Ag₃Pd₂Ca₂ (Cmcm) was studied in ML-r2SCAN, where its permittivity at 633 nm (ε1) equals -6.
SrSc3 (P63/mmc) was studied in ML-r2SCAN, where its permittivity at 633 nm (ε1) equals -2.
Within ML-r2SCAN, Nb6Mo5Ge (Immm) is found to have a permittivity at 633 nm (ε1) of -3.
Within ML-r2SCAN, IrGa₄Nb (Cmmm) is found to have a permittivity at 633 nm (ε1) of 15.